{"formula": "Ti3Ni2Mg3", "sg": "P-62m", "xc": "ML-DFT (r2SCAN)", "R at λ = 650 nm [%]": 59.3}
{"formula": "PdPt2In2", "sg": "C2/c", "xc": "ML-DFT (r2SCAN)", "R at λ = 650 nm [%]": 59.6}